Estimates, from a fitted model

# ML-estimated coefficient of thermal conductivity [W m⁻¹ K⁻¹]
Cu3NO4: 2.95
Y₀.₆₁Lu₀.₃₉AgF₄ (yttrium lutetium silver fluoride): 1.22
Er₁₀TmLu₆TaO₂₈: 3.12
Hf3I8Cl4: 0.78
ReAg₅O₆ (rhenium silver oxide): 1.01
GaAgTe₀.₁Se₁.₉: 0.76
Mg₂SiSeO₃: 3.28
monoclinic B₂Se₃ (P2₁/m): 7.9
Fe₂O₂.₉Te₀.₁: 6.5
intermetallic Ir₀.₄Re₀.₆: 55
BaFPbBiO₃: 1.00
BaTaSb (barium tantalum antimonide): 2.00
CsAgS: 0.61
MnPO₃: 3.74
CsPt₃Br₃I₄: 0.70
tetragonal Ti₅InP₂ (titanium indium phosphide) (I4/mcm): 6.6
Sc₀.₀₁Ga₀.₉₉N (scandium gallium nitride): 86
Fe₀.₀₄Zn₀.₉₆Te (iron zinc telluride): 6.9
LiLa0.9Er0.1F4: 3.48
Rb₈CdBi₂Te₄O₂₀: 0.87
monoclinic Nd₂Ge₂O₇ (C2/m): 2.66
La₂GaSiHO₇: 2.16
Ho₁.₉₇Ni₀.₀₃O₃ (holmium nickel oxide): 7.5
Cs₂Re₂Se₅ (cesium rhenium selenide): 0.80
Zn0.4Ba0.6Cl2: 0.75
NaNd(WO₄)₂: 2.47
ordered Ba₀.₅Ca₀.₅Te: 2.76
BiSbSe2O: 0.98
La₄Fe(AsS₅)₂: 1.15
intermetallic Au₀.₉₄Pt₀.₀₆: 180
hexagonal Zr₂SB₀.₂₅In₀.₇₅ (P6₃/mmc): 11.4
AgVH₂N₂O₉: 0.93